{"compound": "YAlTe3", "space_group": "Ama2", "system": "(100) surface", "method": "ML-r²SCAN+rVV10", "surface energy per unit area [J m-2]": 0.23}
{"compound": "C8H6O6Pb", "space_group": "P-1, no. 2", "method": "ML-r²SCAN+rVV10", "remark": "without LO-TO splitting", "highest optical phonon frequency at Γ [cm^-1]": 3505}
{"compound": "ZrO2", "space_group": "Pca21", "system": "interstitial H", "method": "an ML model of the study of a defect (r²SCAN, against HSE06's band edges)", "remark": "further charges may be stable", "energy of formation of the defect with the Fermi energy at the gap centre, in the growth limit that favours it [eV]": 0.99}
{"compound": "Ge56Se30S14 glass", "method": "ML-r²SCAN+rVV10", "remark": "a learned potential made the glass", "modulus of elasticity [GPa]": 38.8}
{"compound": "Sm2MoMn3Ga4", "space_group": "C222", "system": "(010) surface", "method": "ML-r²SCAN", "surface energy per unit area [J m-2]": 1.37}
{"compound": "BaSrInNbO6", "space_group": "F-43m", "system": "(210) surface, from the bulk band edges", "method": "ML-r²SCAN+rVV10", "VBM depth below vacuum [eV]": 5.60}
{"compound": "Na2In3B3Te4As4", "space_group": "Cc", "system": "(010) surface", "method": "ML-r²SCAN+rVV10", "VBM depth below vacuum [eV]": 4.97}
{"compound": "Nd4SiHg4S2O8", "space_group": "P-1", "system": "F on O's site", "method": "ML-HSE06", "remark": "further charges may be stable; 4f levels left out", "(+1/0) defect level above the top of the valence band [eV]": 2.01}
{"compound": "KCrHg2GeBiS7", "space_group": "P-1", "method": "ML-r²SCAN+rVV10", "hole effective mass [m0]": 5.4}
{"compound": "CoAl(110)/La-terminated La2SiO5(010) (X1 oxyorthosilicate type) interface", "method": "ML-r²SCAN+rVV10", "remark": "this method failed a lab check", "separation work [J m-2]": 1.03}
{"compound": "SrGe2O5", "space_group": "P212121", "system": "Br on O's site", "method": "ML-r²SCAN with HSE06 band edges", "remark": "further charges may be stable", "(+1/0) defect level above the top of the valence band [eV]": 4.22}
{"compound": "Re", "space_group": "P6_3/mmc, no. 194", "system": "isolated Ge solute atom", "method": "ML-r²SCAN", "solution enthalpy referenced to the pure solute element [eV]": 0.62}
{"compound": "amorphous Co66Ta21Fe13", "method": "ML-r²SCAN", "remark": "a learned potential made the glass", "energy of formation from the elements [eV atom⁻¹]": 0.05}
{"compound": "O2 Te1 Y2", "space_group": "P-3m1, no. 164", "method": "ML-r²SCAN", "clamped-ion dielectric permittivity ε(∞)": 5.94}
{"compound": "Ge48Te35Se17 glass", "method": "ML-r²SCAN+rVV10", "remark": "a learned potential made the glass", "density [g/cm³]": 5.29}
{"compound": "Ba4 Bi1 In8 Se12(101) surface", "space_group": "Pmmm, no. 47", "method": "ML-LDA", "work function Φ [eV]": 4.08}